A machine-learned model estimated all of the following values to approximate the stated functional; they are not calculations or measurements. Some random noise has been added.

Within ML-hybrid DFT (HSE06), the complex binding energy (neutral defects, positive means attraction) for Sc on Si's site next to interstitial Pd in zinc-blende SiGe (F-43m, an ordered alloy) comes to about 2.1 eV.
Note on interstitial Pt next to interstitial Zr in diamond cubic Si (Fd-3m): binding energy (positive if they attract) (between neutral defects) with ML-hybrid DFT (HSE06) is 1.1 eV.
ML-hybrid DFT (HSE06) puts the interstitial binding energy (relative to the existing neutral cluster and a distant neutral interstitial, positive if bound) for the defect in Ge made by adding interstitial manganese to a vacancy whose nearest neighbours include four Ga at 2.3 eV.
The binding energy of the complex (neutral pair from neutral constituents, positive = bound) for P on Ge's site next to Ru on Ge's site in diamond-cubic Ge (Fd-3m), according to ML-hybrid DFT (HSE06), is 1.47 eV.
In the ML-hybrid DFT (HSE06) description of Ca on Hf's site next to Nb on Hf's site in monoclinic HfO2 (P21/c), the complex binding energy (neutral defects, positive if bound) is about 4.8 eV.
The relaxed adhesion energy (work per area to split the interface, minimized over which surface keeps the impurity) that ML-DFT (r2SCAN) assigns to a layer of Sn(100) on a substrate of VC(110) (rock salt structure) with silicon at 4.1 atoms per nm² sandwiched between them (remark: not checked against measurements) is about 0.9 J m-2.
Turning to the complex formed when one zirconium atom in an interstitial position joins the vacancy-centred B4V cluster in diamond-cubic Ge, the ML-hybrid DFT (HSE06) attachment energy (one extra neutral interstitial joining a neutral cluster, positive if bound) amounts to 4.7 eV.
The ML-r2SCAN+rVV10 data give the relaxed film-substrate work of separation for a layer of Pt(001) on a substrate of LiTaO3(10-10) (lithium niobate structure) with 13.5 atoms/nm² of sulfur sandwiched between them (remark: this method failed a lab check: a work of adhesion's change between two substrates) as about 0.3 J m-2.
